Properties predicted by machine learning for possibly hypothetical materials

Zr(SeO3)2 (#205) by ML-r2SCAN+rVV10 -> bulk modulus B0 39.1 GPa
ZnAl4As4S (#160) by ML-HSE06 with spin-orbit coupling where it matters, averaged at 300 K, over all directions -> average hole effective mass (HSE06) 0.59 mₑ
monolayer phosphorene on Rh(111) by ML-r2SCAN+rVV10 -> unrelaxed work of adhesion 3.84 J/m²
Ca2GdSbO6 (#7) by ML-r2SCANh (remark: without LO-TO splitting) -> highest Γ-point phonon frequency 712 cm^-1